Surrogate-model predictions

crystal, functional, separation work [J/m2]
orthorhombic CaZrO3(001) covered by tetragonal SnO2(100), surrogate r2SCAN+rVV10, 2.4